Surrogate-model predictions

* Ti₂InN(0001)/LaPt₂(111) interface: ML-r²SCAN+rVV10 work of separation W_sep 3.4 J/m2